Compound & Symmetry & Functional & ΔH$_{f}$ [eV atom⁻¹] \\
\hline
Sc$_{4}$Ir$_{2}$Br & Fd$\bar{3}$m & ML-r²SCAN & -1.0 \\
Sr$_{4}$Cd$_{2}$PbTlO$_{2}$ & P4/mmm & ML-r²SCAN & -1.4 \\
AlNb$_{2}$O$_{6}$ & P4$_{2}$/mnm & ML-r2SCAN+rVV10 & -3.0 \\
Ag$_{2}$HgGeTe$_{4}$ & P$\bar{4}$2c & ML-r2SCAN+rVV10 & -0.1 \\
CaCdVO$_{3}$Te & P4/nmm & ML-r²SCAN & -2.1 \\
Rb$_{2}$(NO$_{2}$)Br & Amm2 & ML-HSE06+D3 & -1.3 \\
MgP$_{2}$N$_{4}$ & Fd$\bar{3}$m & ML-HSEsol & -0.7 \\
LaPaAl$_{8}$C$_{8}$ & P$\bar{1}$ & ML-r²SCAN & -0.3 \\